Surrogate-model predictions

| crystal | space group | case | theory | result |
|---|---|---|---|---|
| HfO2 | Pca21 | Re_Hf-Si_Hf pair | ML-predicted HSE06 | binding energy (attraction positive) for Re_Hf(+3) + Si_Hf(0) → Re_Hf–Si_Hf(+3) 0.84 eV |
| diamond cubic Si | - | Mn_i-Si_i pair | ML-estimated HSE06 | energy released by the reaction Mn_i(0) + Si_i(0) → Mn_i–Si_i(0) 2.36 eV |
| 4H-SiC | P63mc | B_C substitution paired with Co on the C site | surrogate HSE06 | complex binding energy for total charge -2 -0.27 eV |
| alpha-quartz SiO2 | P3221 | nearest-neighbor pair of an extra, interstitial F atom and Sc in place of one Si atom | ML-estimated HSE06 | binding energy, neutral complex from neutral partners 1.67 eV |